Learned estimates of DFT results for possibly hypothetical materials (not first-principles results)

Calculations on La at the Sr position in rhombohedral Ba₂SrTeO₆ (No. 148) (at the allowed chemical potentials that minimize its formation energy) with ML-r2SCAN with HSE06 band edges (remark: further charges may be stable) yield a formation energy with Fermi level at valence band top (charge +1) of -2.9 eV. With ML-r2SCAN with HSE06 band edges, we obtain for Er on Zn's site in ZnGa2Se4 (I-4) (in the growth that favours it most) (remark: further charges may be stable) a formation energy with Fermi level at valence band top (charge +1) of 0.1 eV. With ML-r2SCAN with HSE06 band edges, we obtain for a native C interstitial in triclinic C₃Al₂Si₃ (No. 2) (at the allowed chemical potentials that minimize its formation energy) (remark: further charges may be stable) a formation energy with Fermi level at valence band top (charge +1) of 3.2 eV. Calculations on Ti at the Nb position in hexagonal Sr₄Nb₂O₉ (No. 176) (at the allowed chemical potentials that minimize its formation energy) with ML-r2SCAN with HSE06 band edges (remark: further charges may be stable) yield a formation energy with Fermi level at valence band top (charge +1) of -0.2 eV. Calculations on Mg on Ge's site in Li7MgGeBS8 (P-1) (in the growth that favours it most) with ML-r2SCAN with HSE06 band edges (remark: further charges may be stable) yield a formation energy with Fermi level at valence band top (charge +1) of 1.5 eV. With ML-r2SCAN with HSE06 band edges, we obtain for interstitial H in Ga7AlAs8 (F-43m) (in the growth that favours it most) (remark: further charges may be stable) a formation energy with Fermi level at valence band top (charge +1) of 1.5 eV. Calculations on an As-site vacancy in monoclinic ordered ZnSiAs₀.₅P₁.₅ (No. 5) (at the allowed chemical potentials that minimize its formation energy) with ML-r2SCAN with HSE06 band edges (remark: further charges may be stable) yield a formation energy with Fermi level at valence band top (charge +1) of 1.8 eV. Calculations on antisite Rh on the Hg sublattice in cubic HgRh₂S₄ (No. 227) (at the allowed chemical potentials that minimize its formation energy) with ML-r2SCAN with HSE06 band edges (remark: further charges may be stable) yield a formation energy with Fermi level at valence band top (charge +1) of 0.3 eV. Calculations on Rh at the Lu position in monoclinic Ba₂Lu₂O₅ (No. 12) (at the allowed chemical potentials that minimize its formation energy) with ML-r2SCAN with HSE06 band edges (remark: further charges may be stable) yield a formation energy with Fermi level at valence band top (charge +1) of 0.0 eV. Calculations on interstitial H in Y2ScAlO6 (P21/c) (in the growth that favours it most) with ML-r2SCAN with HSE06 band edges (remark: further charges may be stable) yield a formation energy with Fermi level at valence band top (charge +1) of -1.5 eV. Calculations on Br at the Se position in tetragonal Ga₂TeSe₂ (No. 109) (at the allowed chemical potentials that minimize its formation energy) with ML-r2SCAN+rVV10 with HSE06 band edges (remark: further charges may be stable) yield a formation energy with Fermi level at valence band top (charge +1) of -0.2 eV. Calculations on a native Lu interstitial in tetragonal YLuO₃ (No. 137) (at the allowed chemical potentials that minimize its formation energy) with ML-r2SCAN with HSE06 band edges (remark: further charges may be stable) yield a formation energy with Fermi level at valence band top (charge +1) of -0.1 eV.